Neural-network predictions for known or invented materials.

- CaIn$_{2}$P$_{2}$ (space group No. 166): ML-r2SCAN and r2SCAN+rVV10 reflectance below the gap 0.273